Surrogate-model predictions

ZrO2 [P42/nmc], interstitial Mn (Mn_i) diffusion, tetragonal, q = +2 / ML-HSE / migration barrier 2.03 eV
SnO2 [P42/mnm], interstitial Hf (Hf_i) diffusion, rutile, q = +3 / estimated r²SCAN / migration barrier 1.3 eV
HfO2 [Pca21], interstitial Fe (Fe_i) diffusion, polar orthorhombic, q = +3 / estimated HSE / migration barrier 3.02 eV
SiC [F-43m], interstitial Ca (Ca_i) diffusion, 3C, q = +2 / surrogate r²SCAN / migration barrier 2.25 eV